Estimates, from a fitted model

# ML-estimated direct energy gap [eV]; ML-estimated highest phonon frequency [cm⁻¹]; ML-estimated average atomic volume [Å³]
cubic LaBiO$_3$ (Fm$\bar{3}$m, cubic), 3.22 554 16.53
B$_6$PbTe$_{10}$, 1.40 795 26.0
Li2Bi3Te2I2Br5, 1.66 251 32.3
RbBiN$_2$, 1.92 829 21.3
GaP$_{0.98}$Sb$_{0.02}$, 2.31 375 20.5
hexagonal W$_{0.05}$Mo$_{0.95}$O$_2$ (P6$_3$/mmc, hexagonal), 1.57 760 10.92
FeGeTe$_3$, 0.51 282 27.0
Ru$_{0.9}$Mn$_{0.1}$S$_2$, 1.54 464 15.09